formula; symmetry; theory; interband part of Im ε(ω) at a photon energy of 2 eV
tetragonal Sc2PdGa9 intermetallic; No. 123; ML-DFT (r2SCAN); 34.2
tetragonal Hf3Nb2Ag intermetallic; No. 123; ML-DFT (r2SCAN); 15.3
FePdGe; P-62m; ML-DFT (r2SCAN); 21.4
NiAuSb; F-43m; ML-DFT (r2SCAN); 17.0
monoclinic gold gallium telluride Au4Ga2Te3; No. 12; ML-r2SCAN+rVV10; 21.8
Mg4AgGa3; Pmm2; ML-DFT (r2SCAN); 28.7
rhombohedral Mg2MnFe3 intermetallic; No. 166; ML-DFT (r2SCAN); 17.5
orthorhombic Sc5Cu2Ga2 intermetallic; No. 64; ML-DFT (r2SCAN); 12.7
monoclinic zirconium tungsten selenide Zr2WSe7; No. 6; ML-r2SCAN+rVV10; 9.4
tetragonal Nd2Sc2SrYZn12; No. 99; ML-DFT (r2SCAN); 16.6
hexagonal Mn3Cu intermetallic; No. 186; ML-DFT (r2SCAN); 18.3
Y3NiAg2In3; P-62m; ML-DFT (r2SCAN); 17.8
cubic lutetium silicide LuSi3; No. 221; ML-DFT (r2SCAN); 31.6
rhombohedral LaScPd4In2 intermetallic; No. 166; ML-DFT (r2SCAN); 8.4
orthorhombic nickel tungsten boride Ni3W2B6; No. 65; ML-DFT (r2SCAN); 22.4
cubic YAg2 intermetallic; No. 227; ML-DFT (r2SCAN); 9.9
monoclinic Ba2PtZn3 intermetallic; No. 8; ML-DFT (r2SCAN); 12.4
tetragonal Cr5Ta4Ag intermetallic; No. 123; ML-DFT (r2SCAN); 24.2
LaPd9Cu3; C2/m; ML-DFT (r2SCAN); 19.9
orthorhombic MoPt5 intermetallic; No. 65; ML-DFT (r2SCAN); 40.7
Ba6PdPt2; P-31m; ML-r2SCAN+rVV10; 6.9
tetragonal CoGa5 intermetallic; No. 140; ML-DFT (r2SCAN); 38.4
Ca3Mn9Zn6Ru3Au8; Imm2; ML-DFT (r2SCAN); 20.5
triclinic manganese vanadium tungsten selenide MnVW4Se12; No. 1; ML-r2SCAN+rVV10; 5.74
tetragonal BNV2; No. 123; ML-DFT (r2SCAN); 19.8
cubic B2IrPd2SbTi6; No. 200; ML-DFT (r2SCAN); 22.4
orthorhombic HfCu6Zn2Ga4 intermetallic; No. 71; ML-DFT (r2SCAN); 19.2
rhombohedral Ca2Y2In3 intermetallic; No. 166; ML-DFT (r2SCAN); 17.0
tetragonal Mo2CuIn8 intermetallic; No. 123; ML-DFT (r2SCAN); 22.5
trigonal Ba4MgP3; No. 165; ML-DFT (r2SCAN); 3.61
Mg8FeIn2; C2/m; ML-DFT (r2SCAN); 27.0
Ca6RhGe2; P-62m; ML-DFT (r2SCAN); 15.4